{"formula": "a-Ge19Si9Te54S18", "xc": "ML-r2SCAN+rVV10", "remark": "a learned potential made the glass", "mass density [g/cm³]": 4.6}